* Ba15Rb2K3O20 (Pm-3n): ML-DFT (r2SCAN) volume-specific absorption cross-section σ_abs/V of a small sphere in H₂O (700–1350 nm) 5.34 μm²/μm³
* InGa2 (P-62m): ML-DFT (r2SCAN) volume-specific absorption cross-section σ_abs/V of a small sphere in H₂O (700–1350 nm) 0.790 μm²/μm³
* CoPdTa (Imma): ML-DFT (r2SCAN) volume-specific absorption cross-section σ_abs/V of a small sphere in H₂O (700–1350 nm) 3.75 μm²/μm³
* TiAu2 (Cmcm): ML-DFT (r2SCAN) volume-specific absorption cross-section σ_abs/V of a small sphere in H₂O (700–1350 nm) 4.56 μm²/μm³
* LaAg4Ge4IrO15 (R3m): ML-DFT (r2SCAN) volume-specific absorption cross-section σ_abs/V of a small sphere in H₂O (700–1350 nm) 5.11 μm²/μm³
* RuW3Hf2 (R-3m): ML-DFT (r2SCAN) volume-specific absorption cross-section σ_abs/V of a small sphere in H₂O (700–1350 nm) 3.37 μm²/μm³
* Pt2Fe3La5I5 (P6_3/m): ML-DFT (r2SCAN) volume-specific absorption cross-section σ_abs/V of a small sphere in H₂O (700–1350 nm) 4.61 μm²/μm³
* AgY8P3C4 (P2_1/m): ML-DFT (r2SCAN) volume-specific absorption cross-section σ_abs/V of a small sphere in H₂O (700–1350 nm) 4.72 μm²/μm³
* AlZnB (P3m1): ML-DFT (r2SCAN) volume-specific absorption cross-section σ_abs/V of a small sphere in H₂O (700–1350 nm) 2.09 μm²/μm³
* Rh2Cr5O12 (P3m1): ML-DFT (r2SCAN) volume-specific absorption cross-section σ_abs/V of a small sphere in H₂O (700–1350 nm) 7.04 μm²/μm³
* GaMnZrSc (Pm): ML-DFT (r2SCAN) volume-specific absorption cross-section σ_abs/V of a small sphere in H₂O (700–1350 nm) 5.35 μm²/μm³
* Y2Rh5ZnC2 (P4/mbm): ML-DFT (r2SCAN) volume-specific absorption cross-section σ_abs/V of a small sphere in H₂O (700–1350 nm) 5.24 μm²/μm³
* NiPdSi2 (Pmc2_1): ML-DFT (r2SCAN) volume-specific absorption cross-section σ_abs/V of a small sphere in H₂O (700–1350 nm) 7.19 μm²/μm³
* Hf5Sc9Al6Ir12Pt8 (R3m): ML-DFT (r2SCAN) volume-specific absorption cross-section σ_abs/V of a small sphere in H₂O (700–1350 nm) 4.33 μm²/μm³
* AuPdRhTi (I-4m2): ML-DFT (r2SCAN) volume-specific absorption cross-section σ_abs/V of a small sphere in H₂O (700–1350 nm) 3.26 μm²/μm³
* PtBa (Pnma): ML-DFT (r2SCAN) volume-specific absorption cross-section σ_abs/V of a small sphere in H₂O (700–1350 nm) 5.43 μm²/μm³